Rough figures, taken from calculations and perturbed at random.

According to approximate r2SCAN, the W_sep (unrelaxed) for a film of largely disordered Lu3Ag on a-ZrO2, with 7 O/nm² at the interface (remark: a learned potential made the glass) equals about 4.88 J/m2.
The table lists the approximate r2SCAN+rVV10 Wad (unrelaxed) for the Nb(100)/single-layer ZrS2 contact (remark: the sheet didn't stay whole) as 3.41 J/m2.
In the case of the CoSi2(111)/single-layer ZrS3 contact, the Wad (unrelaxed) from approximate r2SCAN+rVV10 is about 0.2 J/m2.
The short answer is that the approximate r2SCAN W_sep (unrelaxed) for a film of crystalline Au3W on a-Al2O3, with 2 O/nm² at the interface (remark: a learned potential made the glass) is about 1.8 J/m2.
For a film of crystalline Mo3Al on a-Al2O3, with 2 O/nm² at the interface (remark: a learned potential made the glass), the approximate r2SCAN W_sep (unrelaxed) is 1.8 J/m2.
Next is crystalline HfScN2 on amorphous ZrO2 with 7 O/nm² between them (remark: a learned potential made the glass), where approximate r2SCAN puts the W_sep (unrelaxed) at 5.74 J/m2.
In the approximate r2SCAN+rVV10 description of the As(0001)/single-layer PbI2 contact, the Wad (unrelaxed) is about 0.05 J/m2.
The entry for a film of MoRu on a-SiO2 (remark: a learned potential made the glass) records the approximate r2SCAN W_sep (unrelaxed) as about 1.3 J/m2.
For the W_sep (unrelaxed) of a film of Al3Ir on a-HfO2 (remark: a learned potential made the glass), approximate r2SCAN yields 1.99 J/m2.
For largely disordered Lu on amorphous HfO2 with 2 O/nm² between them (remark: a learned potential made the glass), the approximate r2SCAN W_sep (unrelaxed) is 4.72 J/m2.
